Surrogate-model predictions

Formula, Theory, Remark, Work of separation W_sep [J/m^2]
rhombohedral SrSn2As2(0001)/orthorhombic MoP2(021) junction, ML-predicted r2SCAN+rVV10, -, 1.02
hexagonal TaS2(0001)/tetragonal Sr4P2O(101) junction, ML-predicted r2SCAN+rVV10, this method failed a lab check: work of separation, 1.13
Imma BaPbO3(100) on F-43m CdSe(110), ML-predicted r2SCAN+rVV10, -, 1.14
La(111)/Mo-ended Mo3Si(001) (A15 type) interface, ML-predicted r2SCAN+rVV10, "this method has passed no lab check, and failed one on pairs that react", 2.96